# Output of a DFT surrogate for materials that may not exist (not calculations)

| Crystal | Space group | Method | Result |
|---|---|---|---|
| ZnMnCa | C2/m, monoclinic | ML-r²SCAN | Im(ε) at 633 nm 15.7 |
| Y9Mg4Ru | P63/mmc | ML-r²SCAN | absolute DOS spin polarization at EF 5.0 % |